{"formula": "Co₂MoO₁₂Si₂W", "sg": "R3m", "case": "calculated at 300 K", "xc": "ML-r²SCAN+U", "phonon thermal conductivity of the isotopically pure crystal [W m⁻¹ K⁻¹]": 6.6}
{"formula": "MgRh₂Zn", "sg": "P4/mmm", "xc": "ML-DFT-r2SCAN", "incompressibility [GPa]": 159}
{"formula": "Bi₄CuO₁₂Zn", "sg": "P1̄", "xc": "ML-r²SCAN+U+rVV10", "shear modulus [GPa]": 46.9}
{"formula": "In₀.₂₅Al₀.₅Ga₀.₂₅N/InₓAl₁₋ₓN (x = 0.1875) interface on a (0001) GaN substrate", "xc": "ML-HSE06 + SOC", "remark": "this method failed a lab check", "barrier height for holes going from In₀.₂₅Al₀.₅Ga₀.₂₅N to In₀.₁₈₇₅Al₀.₈₁₂₅N [eV]": 0.24}